Task: estimate the ML-r²SCAN result for ZnO(000-1) covered by HfSi2.
Answer: interface energy -3.13 J/m²

Q: What does ML-r²SCAN give for the neutral oxygen vacancy (V(O)) in MoNSeO7 [P21] (O-rich)?
A: The formation energy is 0.98 eV.

Q: What does ML-r2SCAN on a learned potential's paths give for aluminum vacancy diffusion in Al4ScY3O12 [Pm] (ion charge: -1, path: the easiest)?
A: The migration barrier is 2.96 eV.

Task: estimate the ML-r2SCAN+rVV10 result for amorphous Se37As36In16Sb11 (remark: a learned potential made the glass).
Answer: Young's modulus 28.3 GPa